ML estimates for known or invented materials:

Task: estimate the ML-r2SCAN+rVV10 with HSE06 band edges result for cubic ScF3(100) with a cubic ScSb(100) overlayer (remark: this method failed a lab check).
Answer: n-type SBH 1.49 eV